{"compound": "interface of Si0.625Ge0.34375Sn0.03125 with Ge0.875Si0.125, strained to GaAs (110)", "method": "ML-HSE06 + SOC", "remark": "this method failed a lab check", "valence band offset (Si0.625Ge0.34375Sn0.03125 relative to Si0.125Ge0.875) [eV]": -0.3}
{"compound": "interface of GaSb0.125As0.875 with Si0.125Ge0.75Sn0.125, strained to In0.25Ga0.75As (001)", "method": "ML-HSE06 + SOC", "remark": "this method failed a lab check", "valence band offset (GaAs0.875Sb0.125 relative to Si0.125Ge0.75Sn0.125) [eV]": -0.4}
{"compound": "interface of Zn0.75Mg0.25S0.4375Se0.5625 with Zn0.4375Cd0.3125Mg0.25S0.1875Se0.8125, strained to Zn0.625Cd0.375Se (001)", "method": "ML-HSE06 + SOC", "remark": "this method failed a lab check", "valence band offset (Zn0.75Mg0.25S0.4375Se0.5625 relative to Zn0.4375Cd0.3125Mg0.25S0.1875Se0.8125) [eV]": 0.0}
{"compound": "interface of InP0.5625As0.4375 with InAs, strained to Al0.8125Ga0.1875Sb (001)", "method": "ML-HSE06 + SOC", "remark": "this method failed a lab check", "valence band offset (InAs0.4375P0.5625 relative to InAs) [eV]": -0.1}
{"compound": "In0.3125Ga0.6875As0.75Sb0.25/In0.125Al0.8125Ga0.0625P on Ge(110)", "method": "ML-HSE06 + SOC", "remark": "this method failed a lab check", "valence band offset (In0.3125Ga0.6875As0.75Sb0.25 relative to In0.125Al0.8125Ga0.0625P) [eV]": 1.4}
{"compound": "interface of AlSb0.1875As0.8125 with InP, strained to InP (001)", "method": "ML-HSE06 + SOC", "remark": "this method failed a lab check", "valence band offset (AlAs0.8125Sb0.1875 relative to InP) [eV]": 0.3}
{"compound": "interface of InAs with Al0.4375In0.5625P, strained to InP (001)", "method": "ML-HSE06 + SOC", "remark": "this method failed a lab check", "valence band offset (InAs relative to In0.5625Al0.4375P) [eV]": 0.7}
{"compound": "interface of In0.125Al0.8125Ga0.0625Sb with MgSe0.8125S0.1875, strained to AlAs0.125Sb0.875 (001)", "method": "ML-HSE06 + SOC", "remark": "this method failed a lab check", "valence band offset (In0.125Al0.8125Ga0.0625Sb relative to MgS0.1875Se0.8125) [eV]": 2.2}
{"compound": "interface of Ga0.5In0.5As with Al0.9375In0.0625Sb, strained to GaAs (110)", "method": "ML-HSE06 + SOC", "remark": "this method failed a lab check", "valence band offset (In0.5Ga0.5As relative to In0.0625Al0.9375Sb) [eV]": -0.6}
{"compound": "In0.5Ga0.5P/Hg0.3125Zn0.6875S0.6875Se0.3125 on GaAs(110)", "method": "ML-HSE06 + SOC", "remark": "this method failed a lab check", "valence band offset (In0.5Ga0.5P relative to Hg0.3125Zn0.6875S0.6875Se0.3125) [eV]": 0.5}
{"compound": "In0.0625Al0.5Ga0.4375As0.875P0.125/GaAs0.9375P0.0625 on GaAs(001)", "method": "ML-HSE06 + SOC", "remark": "this method failed a lab check", "valence band offset (In0.0625Al0.5Ga0.4375As0.875P0.125 relative to GaAs0.9375P0.0625) [eV]": -0.3}
{"compound": "interface of ZnTe0.3125Se0.6875 with Ga0.875Al0.125As, strained to GaAs (001)", "method": "ML-HSE06 + SOC", "remark": "this method failed a lab check", "valence band offset (ZnSe0.6875Te0.3125 relative to Al0.125Ga0.875As) [eV]": -0.3}
{"compound": "interface of MgSe0.0625S0.9375 with CdSe, strained to InP (001)", "method": "ML-HSE06 + SOC", "remark": "this method failed a lab check", "valence band offset (MgS0.9375Se0.0625 relative to CdSe) [eV]": -1.3}
{"compound": "interface of Al0.25In0.75P with AlP0.9375As0.0625, strained to GaAs (001)", "method": "ML-HSE06 + SOC", "remark": "this method failed a lab check", "valence band offset (In0.75Al0.25P relative to AlAs0.0625P0.9375) [eV]": 0.3}
{"compound": "In0.6875Ga0.3125As0.375P0.625/In0.4375Al0.375Ga0.1875As on InP(110)", "method": "ML-HSE06 + SOC", "remark": "this method failed a lab check", "valence band offset (In0.6875Ga0.3125As0.375P0.625 relative to In0.4375Al0.375Ga0.1875As) [eV]": 0.0}
{"compound": "interface of Al0.0625Ga0.9375As0.9375Sb0.0625 with GaAs, strained to GaAs (110)", "method": "ML-HSE06 + SOC", "remark": "this method failed a lab check", "valence band offset (Al0.0625Ga0.9375As0.9375Sb0.0625 relative to GaAs) [eV]": 0.1}
{"compound": "interface of Al0.625Ga0.375As0.375P0.625 with AlP0.5As0.5, strained to GaP (001)", "method": "ML-HSE06 + SOC", "remark": "this method failed a lab check", "valence band offset (Al0.625Ga0.375As0.375P0.625 relative to AlAs0.5P0.5) [eV]": 0.1}
{"compound": "interface of In0.375Al0.1875Ga0.4375As with Al0.375In0.625P, strained to CdS0.75Te0.25 (110)", "method": "ML-HSE06 + SOC", "remark": "this method failed a lab check", "valence band offset (In0.375Al0.1875Ga0.4375As relative to In0.625Al0.375P) [eV]": 0.4}
{"compound": "interface of Ga0.125In0.875As with InSb, strained to In0.375Al0.625As (001)", "method": "ML-HSE06 + SOC", "remark": "this method failed a lab check", "valence band offset (In0.875Ga0.125As relative to InSb) [eV]": -1.1}
{"compound": "Al0.125Ga0.875As0.375P0.625/GaAs0.8125P0.1875 on GaAs(001)", "method": "ML-HSE06 + SOC", "remark": "this method failed a lab check", "valence band offset (Al0.125Ga0.875As0.375P0.625 relative to GaAs0.8125P0.1875) [eV]": -0.2}
{"compound": "interface of InP with In0.1875Al0.3125Ga0.5As0.875Sb0.125, strained to GaAs (001)", "method": "ML-HSE06 + SOC", "remark": "this method failed a lab check", "valence band offset (InP relative to In0.1875Al0.3125Ga0.5As0.875Sb0.125) [eV]": -0.4}
{"compound": "Si0.5Ge0.5/Cd0.3125Mg0.6875S on GaP(110)", "method": "ML-HSE06 + SOC", "remark": "this method failed a lab check", "valence band offset (Si0.5Ge0.5 relative to Cd0.3125Mg0.6875S) [eV]": 2.3}
{"compound": "interface of Ge0.28125Si0.71875 with Sn0.125Ge0.875, strained to Si0.5Ge0.5 (110)", "method": "ML-HSE06 + SOC", "remark": "this method failed a lab check", "valence band offset (Si0.71875Ge0.28125 relative to Ge0.875Sn0.125) [eV]": -1.0}
{"compound": "interface of Ge0.78125Si0.21875 with Hg0.0625Zn0.5Cd0.4375S, strained to Si (001)", "method": "ML-HSE06 + SOC", "remark": "this method failed a lab check", "valence band offset (Si0.21875Ge0.78125 relative to Hg0.0625Zn0.5Cd0.4375S) [eV]": 1.8}